According to ML-r²SCAN+rVV10 and r²SCAN, CsNpS2 (space group P63/mmc) has a highest infrared intensity among the vibrational modes of 1172 km/mol.

According to ML-r²SCAN+U and HSE06, Cu2MnF8 (space group Fmm2) has a highest infrared intensity among the vibrational modes of 868 km/mol.